Machine-learning estimates for real and hypothetical materials (not calculations).

Calculations on a-SiO2/(Ce,Sn)Ox/a-HfO2 (Ce:Sn = 75:25 in the interlayer) with ML-r2SCAN (remark: a learned potential made the glass; this method failed a lab check; the HfO2 is largely crystalline) yield a ΔVth of -0.416 V. With ML-r2SCAN, we obtain for amorphous SiO2/HfO2 with an oxide layer of 75% Gd and 25% Ce (remark: a learned potential made the glass; this method failed a lab check; the HfO2 is largely crystalline) a ΔVth of -0.478 V. With ML-r2SCAN, we obtain for amorphous SiO2/HfO2 with an oxide layer of 75% Zr and 25% Ta (remark: a learned potential made the glass; this method failed a lab check; the HfO2 is largely crystalline) a ΔVth of -0.100 V. With ML-r2SCAN, we obtain for a-SiO2/(Po,Li)Ox/a-HfO2 (Po:Li = 50:50 in the interlayer) (remark: a learned potential made the glass; this method failed a lab check; the HfO2 is largely crystalline) a ΔVth of -1.030 V. With ML-r2SCAN, we obtain for a-SiO2/(Sr,Tm)Ox/a-HfO2 (Sr:Tm = 50:50 in the interlayer) (remark: a learned potential made the glass; this method failed a lab check; the HfO2 is largely crystalline) a ΔVth of -0.756 V. With ML-r2SCAN, we obtain for a-SiO2/(Pb,Sr)Ox/a-HfO2 (Pb:Sr = 75:25 in the interlayer) (remark: a learned potential made the glass; this method failed a lab check; the HfO2 is largely crystalline) a ΔVth of -1.012 V. With ML-r2SCAN, we obtain for a-SiO2/(Ga,Tc)Ox/a-HfO2 (Ga:Tc = 50:50 in the interlayer) (remark: a learned potential made the glass; this method failed a lab check; the HfO2 is largely crystalline) a ΔVth of -0.064 V. Calculations on a-SiO2/(Ag,Ge)Ox/a-HfO2 (Ag:Ge = 50:50 in the interlayer) with ML-r2SCAN (remark: a learned potential made the glass; this method failed a lab check; the HfO2 is largely crystalline) yield a ΔVth of -0.710 V. Calculations on amorphous SiO2/HfO2 with an oxide layer of 75% P and 25% Ba with ML-r2SCAN (remark: a learned potential made the glass; this method failed a lab check; the HfO2 is largely crystalline) yield a ΔVth of -0.749 V. With ML-r2SCAN, we obtain for a-SiO2/(Gd,Sm)Ox/a-HfO2 (Gd:Sm = 75:25 in the interlayer) (remark: a learned potential made the glass; this method failed a lab check; the HfO2 is largely crystalline) a ΔVth of -0.461 V. Calculations on a-SiO2/(Mg,Th)Ox/a-HfO2 (Mg:Th = 50:50 in the interlayer) with ML-r2SCAN (remark: a learned potential made the glass; this method failed a lab check; the HfO2 is largely crystalline) yield a ΔVth of -0.342 V. Calculations on amorphous SiO2/HfO2 with an oxide layer of 50% Gd and 50% Yb with ML-r2SCAN (remark: a learned potential made the glass; this method failed a lab check; the HfO2 is largely crystalline) yield a ΔVth of -0.374 V.